Estimated by a model fitted to DFT

Substitutional Li on the Si site with substitutional La on the Si site as its nearest neighbour in β-Si3N4 was studied in ML-estimated HSE06 (remark: shallow levels aren't counted), where its transition level above valence band (-3/-4) equals 3.69 eV.
Within surrogate HSE06, Na on the Be sublattice directly beside an extra Cr atom between lattice sites in wurtzite BeO in P63mc is found to have a neutral-state association energy of 6.02 eV.
The 1NN complex of P substituting for Zn with interstitial F in zinc-blende ZnSe in F-43m was studied in estimated HSE06, where its binding energy when E_F lies at mid-gap equals 0.75 eV.
The Ga_N-V_N pair in WC-type TaN was studied in ML-r2SCAN, where its diffusion barrier equals 4.77 eV.
Within ML-predicted HSE06, W occupying one Zr site and a single C atom replacing O side by side in monoclinic ZrO2 is found to have an energy released by the reaction C_O(-2) + W_Zr(+2) → C_O–W_Zr(0) of 2.79 eV.
A Si_Y substitution paired with a Zn atom occupying an Y site in C-type Y2O3 was studied in surrogate HSE06, where its fixed-charge binding energy for Si_Y(+1) + Zn_Y(0) → Si_Y–Zn_Y(+1) equals 0.95 eV.
Within estimated r2SCAN, vacancy-mediated Cr_Zr (V_Zr partner) in ZrN (rock-salt) is found to have a diffusion barrier of 3.63 eV.
Within ML-estimated HSE06, substitutional Sc on the In sublattice paired with Se replacing a P atom in zinc-blende InP in F-43m is found to have a binding energy of the neutral pair of 0.07 eV.